# Properties predicted by machine learning (not calculations)

[ML-r²SCAN] Nb7GaFe8CoNi14 (P212121, no. 19): imaginary dielectric function ε2 (interband only) at 1.5 eV = 37.7
[ML-r2SCAN+rVV10] SrLaZnCo (Cm, no. 8): reflectance (λ = 650 nm) = 56.3 %